formula	space group	system	theory	remark	result
Pnma BaCu2S2(100)/P-3m1 ZrS2(0001) heterojunction	-	-	ML-r2SCAN+rVV10 with HSE06 band edges	-	valence band lineup (BaCu2S2 measured from ZrS2) 0.88 eV
melt-quenched amorphous Hf0.65La0.18Ti0.17O1.91	-	-	ML-r2SCAN+rVV10	a learned potential made the glass	Young's modulus of elasticity 127 GPa
Sb2SeO2	R-3m	(0001) surface plane, from the bulk band edges	ML-hybrid DFT (HSE06)	-	valence band maximum below the vacuum level 5.26 eV
F-43m AlP(110)/P-31m SrSb2O6(10-12) heterojunction	-	-	ML-r2SCAN+rVV10 with HSE06 band edges	-	valence band lineup (AlP measured from SrSb2O6) 3.29 eV
I4/mmm ZrH2(101)/R-3m Sb2Te3(0001) interface	-	-	ML-r2SCAN+rVV10 with HSE06 band edges	this method failed a lab check	electron Schottky barrier -0.33 eV
Sc3Te2Se	C2/m	-	ML-DFT (r2SCAN)	-	plasma energy 2.53 eV
CaMg4In5	P4/mmm	-	ML-DFT (r2SCAN)	-	estimated VBM–CBM gap 0.00 eV
Li2MgSi	P-43m	copper dopant on a magnesium site (Cu_Mg), Δμ at the growth limit of lowest defect ΔH_f	ML-r2SCAN with HSE06 band edges	further charges may be stable	formation energy with the Fermi level at midgap 0.41 eV
AlAs/In0.4375Al0.1875Ga0.375As on InP(001)	-	-	ML-HSE06 + spin-orbit coupling	this method failed a lab check	valence band lineup (AlAs measured from In0.4375Al0.1875Ga0.375As) -0.31 eV
Ta10CrMoPd4	I4/mmm	-	ML-DFT (r2SCAN)	-	K_0 214 GPa
BaGe2S3	C2/c	-	ML-hybrid DFT (HSE06)	-	ε_inf 6.92
Na4PbSi2Se6	C2	-	ML-DFT (r2SCAN)	-	ε_inf 5.54